Machine-learning estimates, not calculations

* m-ZrO2, Ba on Zr's site next to Zn on Zr's site: estimated HSE06 binding energy (attraction positive) for Ba_Zr(0) + Zn_Zr(0) → Ba_Zr–Zn_Zr(0) 1.77 eV
* zinc-blende ZnS, Li in place of one Zn atom next to P at a S site: surrogate HSE06 binding energy with pair and constituents neutral 1.42 eV
* rutile SnO2, Al_Sn-Si_Sn complex: ML-estimated HSE06 energy gain upon Al_Sn(0) + Si_Sn(0) → Al_Sn–Si_Sn(0) 0.51 eV
* zinc-blende SiGe (space group F-43m), nearest-neighbour pair of a single K interstitial and one S atom in place of a host Ge atom, an ordered alloy: ML-HSE06 binding energy evaluated at the conduction band's bottom 0.71 eV
* wurtzite GaN, Mg substituting for Ga next to Y replacing a Ga atom: estimated HSE06 complex binding energy, Mg_Ga(-1) + Y_Ga(0) → Mg_Ga–Y_Ga(-1) 0.01 eV
* silicon, Na interstitial beside Se on the Si site: ML-predicted HSE06 complex binding energy for total charge +1 0.48 eV
* wurtzite AlN, Zr on Al's site next to interstitial Cl: ML-predicted HSE06 energy released by the reaction Zr_Al(+1) + Cl_i(-1) → Zr_Al–Cl_i(0) 1.39 eV
* Hf0.5Zr0.5O2 in hafnia's polar orthorhombic form, with Hf and Zr in alternate (001) planes, substitutional As on the O site as a nearest neighbour of Si at a site normally held by Hf: estimated HSE06 binding energy for all-neutral constituents 1.66 eV